Estimates, from a fitted model

For each compound: ML-estimated thermal conductivity [W/(m K)]; ML-estimated melting point [K]
CaZn4O5 | 6.7 1900
Ba4Zn3Si3Ge2P10 | 1.87 1500
Ba4Sr3Hf2Ge2S15 | 0.80 1600
YbCl1.94O0.06 | 1.18 1100
YbGa3Pd | 21.6 1100
Mo0.52W0.48Se2 | 24.5 1500
CsIn(WO4)2 | 2.48 1300
RbAg5Te1.5Se1.5 | 0.188 1100
KPr(WO4)2 | 2.54 1600
AlTlTe2 | 0.61 1100
Al0.88In0.12As | 15.6 1700
KCr2Se2 | 2.82 1300
ZnSbS3 | 1.11 890
Li2BiLuF8 | 1.32 1100
aluminum monotelluride | 7.9 1200
YGaSe2O | 2.02 1400
Mg2Si0.7Ge0.3 | 3.99 1300
GdAsSe (space group Pnma) | 1.83 1900
Li0.2Ag0.8GaSe2 | 0.77 1100
Ba9Cu2Ni4Au14 | 14.3 1100
rhombohedral Cr0.4Au0.6AgSe2 (space group R3m) | 0.390 890
RbAg8S2I5 | 0.163 890
Cr2Ag3BiSe6 | 0.366 1100
Sc2SnS5 | 2.31 1500
Y4Au2O9 | 3.42 2000
Yb2ZnSe4 | 1.72 1600
BaGa8Cu4 | 29.5 1000
CsCe5C2Cl10 | 0.91 1200
monoclinic MnTiC5Cl3O5 (space group P2_1/c) | 2.59 670
ZrFeP | 8.9 2100
LaAlSe2O | 1.79 1500
TaMnO3 | 4.26 1900